Rough figures, taken from calculations and perturbed at random.

[approximate PBE0] The (2+/+) charge transition level above the VBM for Al on Hf's site next to Si on Hf's site in HfZrO4 (Pc, an ordered alloy) (remark: the host may rearrange around Al_Hf–Si_Hf(+1); the host may rearrange around Al_Hf–Si_Hf(+2)) is 1.01 eV.
The approximate HSE value of the (0/-) charge transition level above the VBM for the (Si$_{\mathrm{Al}}$–V$_{\mathrm{La}}$) defect complex in rhombohedral lanthanum aluminate (R$\bar{3}$c) (remark: the host may rearrange around Si_Al–v_La(0)) is about 0.89 eV.
Using approximate HSE, we find that the (2+/+) charge transition level above the VBM for the (In$_{\mathrm{Hf}}$–V$_{\mathrm{O}}$) defect complex in monoclinic hafnium oxide is 0.23 eV.
In the approximate r²SCAN description of V$_{\mathrm{Ga}}$ in wurtzite gallium nitride, the (0/-) charge transition level above the VBM is about 1.1 eV.
The entry for Hf on Si's site next to O on N's site in β-Si3N4 (P63/m) (remark: the host may rearrange around Hf_Si–O_N(-1)) records the approximate PBE0 (+/-) charge transition level above the VBM as about 4.42 eV.
We consider the (Hf$_{\mathrm{Y}}$–Si$_{\mathrm{Y}}$) defect complex in cubic yttrium oxide (Ia$\bar{3}$), for which the approximate PBE0 (3+/2+) charge transition level above the VBM is 1.20 eV.
The (5+/3+) charge transition level above the VBM that approximate HSE assigns to the (C$_{\mathrm{O}}$–Zn$_{\mathrm{Ga}}$) defect complex in monoclinic gallium oxide (remark: the host may rearrange around C_O–Zn_Ga(+5); C_O–Zn_Ga(+5) may not be converged) is about 1.62 eV.
Approximate HSE puts the (+/0) charge transition level above the VBM for the (S$_{\mathrm{Si}}$–C$_{\mathrm{i}}$) defect complex in diamond cubic silicon (remark: S_Si–C_i(0) can rearrange into a lower defect; S_Si–C_i(0) has rearranged away from the named sites; S_Si–C_i can rearrange into a lower defect) at about -0.2 eV.
According to approximate PBE0, the (+/0) charge transition level above the VBM for C on B's site next to a vacancy of B in BN (F-43m) equals 1.7 eV.
Method: approximate r²SCAN; property: (2-/3-) charge transition level above the VBM; structure: Be on B's site next to a vacancy of B in BN (F-43m) (remark: Be_B–v_B(-3) may not be converged; Be_B–v_B can rearrange into a lower defect); value: 3.1 eV.
System: the (N$_{\mathrm{O}}$–V$_{\mathrm{In}}$) defect complex in IGZO (P2/m, an ordered alloy) (remark: N_O–v_In(+4) may not be converged; N_O–v_In(+2) may not be converged); functional: approximate PBE0; (4+/2+) charge transition level above the VBM: 1.39 eV.
The approximate HSE value of the (2+/0) charge transition level above the VBM for V$_{\mathrm{Se}}$ in cubic zinc selenide is about 0.99 eV.
Next is F on O's site next to Y on Hf's site in HfZrO4 (Pc, an ordered alloy), where approximate PBE0 puts the (+/0) charge transition level above the VBM at 1.17 eV.
We report the approximate PBE0 (-/2-) charge transition level above the VBM for the (F$_{\mathrm{O}}$–Ge$_{\mathrm{Y}}$) defect complex in cubic yttrium oxide as 5.4 eV.
In this work, the (+/0) charge transition level above the VBM for the (V$_{\mathrm{Ge}}$–H$_{\mathrm{i}}$) defect complex in germanium-I (remark: at or just beyond a band edge in HSE06) at the approximate r²SCAN level is 0.00 eV.
Here the (-/3-) charge transition level above the VBM for the (Al$_{\mathrm{Hf}}$–Ba$_{\mathrm{Hf}}$) defect complex in m-hafnium oxide (remark: the host may rearrange around Al_Hf–Ba_Hf(-1)) is given by approximate PBE0 as about 2.8 eV.
